Within ML-r²SCAN, amorphous Mg22.8Si15.4Ti3.3O55N3.5 (remark: a learned potential made the glass) is found to have an energy of formation of -2.8 eV per atom.